ML estimates for real and hypothetical materials (not first-principles results):

Calculations on SnCrLaSrO6 (space group Pc) with ML-r2SCAN+U and HSE06 yield a static dielectric constant of 18. With ML-r2SCAN and r2SCAN+rVV10, we obtain for Sb3ScS6 (space group R-3) a static dielectric constant of 41. With ML-r2SCAN meta-GGA, we obtain for Zn3Sc2O6 (space group Pnnm) a static dielectric constant of 19. With ML-r2SCAN and r2SCAN+rVV10, we obtain for ordered Ba0.5Ca0.5CdS2 (space group P-3m1) a static dielectric constant of 11. Calculations on WNiO4 (space group I41/a) with ML-r2SCAN meta-GGA yield a static dielectric constant of 14. With ML-r2SCAN+U and HSE06, we obtain for Ti6SnCa5O18 (space group P-1) a static dielectric constant of 61. Calculations on NbCuO3 (space group R-3c) with ML-r2SCANh yield a static dielectric constant of 122. Calculations on CoV2Sc3ZrO13 (space group P-1) with ML-r2SCAN+U, with HSE06's ε∞ yield a static dielectric constant of 20.